These calculated values have been blurred a little, so none is exact

| Compound | Symmetry | System | Theory | Remark | Result |
|---|---|---|---|---|---|
| silicon | - | C_i-F_i pair | approximate HSE06 | - | pair binding energy for a Fermi level at mid-gap 1.45 eV |
| hafnon, HfSiO4 | - | Al on the Si sublattice directly beside P occupying one Si site | approximate HSE06 | - | location of ε(+1/0) above the valence band edge 0.16 eV |
| zinc-blende ZnTe | - | +1 state of P(i) | approximate r2SCAN | - | long-range migration barrier (in all three dimensions) 1.24 eV |
| α-quartz SiO2 | P3221 | C on O's site next to F on O's site | approximate HSE06 | the host may rearrange around C_O–F_O(+3); C_O–F_O(+3) may not be converged; C_O–F_O(+1) has rearranged away from the named sites | thermodynamic +3/+1 level above the valence band 1.39 eV |
| HfO2 | Pca21 | Sc_Hf-Ta_Hf pair | approximate HSE06 | - | 0/-1 thermodynamic level (from VBM) 4.54 eV |
| HfZrO4 | Pc | N on O's site next to W on Hf's site, an ordered alloy | approximate HSE06 | the host may rearrange around N_O–W_Hf(+7); N_O–W_Hf(+7) may not be converged; the host may rearrange around N_O(+5); N_O(+5) may not be converged; a level of N_O–W_Hf may be missing | binding energy (attraction positive) for N_O(+5) + W_Hf(+2) → N_O–W_Hf(+7) -0.96 eV |
| C | Fd-3m | 0 state of diffusing Zn interstitials, diamond-cubic | approximate r2SCAN | At the lowest form the closed shell isn't the lowest electronic state; In r2SCAN, at the lowest form, the triplet lies only -0.04 eV from the closed shell before it relaxes, and no path was calculated in it | migration energy (along [1 0 -1]) 1.79 eV |
| m-ZrO2 | - | Cl-on-O substitution and Ta at a site normally held by Zr side by side | approximate HSE06 | - | +2/+1 charge-state transition energy above the VBM 4.85 eV |
| 4H-SiC | - | B_C-Si_C pair | approximate HSE06 | at or just beyond a band edge in HSE06 | ε(+2/+1) − E_V -0.1 eV |
| bixbyite Y2O3 | - | mobile interstitial Ga carrying total charge +1 | approximate HSE06 | - | diffusion barrier (in all three dimensions) 0.5 eV |
| zinc-blende CdTe | - | As atom occupying a Te site | approximate HSE06 | the host may rearrange around As_Te(+1) | position of the +1/-1 level above the VBM -0.19 eV |
| bixbyite In2O3 | - | Ga_In-Si_In complex | approximate HSE06 | - | binding energy associated with Ga_In(+1) + Si_In(+1) → Ga_In–Si_In(+2) 0.61 eV |